## a-Al2O3–largely disordered Zr3Ba interface, interfacial oxygen 2 nm⁻²
ML-DFT (r2SCAN) results
remark: a learned potential made the glass; this method failed a lab check
effective work function of the metal on the dielectric: 3.2 eV

## AgCa8Li7Sb8 (F-43m, no. 216)
ML-DFT (r2SCAN) results
predicted band gap: 1.2 eV

## amorphous 77.3Al2O3·18.2SiO2·4.5Ta2O5
ML-DFT (r2SCAN) results
remark: a learned potential made the glass
energy of formation per atom: -3.1 eV atom⁻¹

## ZnAl2CaTe6 (Pnma, no. 62), (120) face
ML-DFT (r2SCAN) results
ionisation energy: 5.1 eV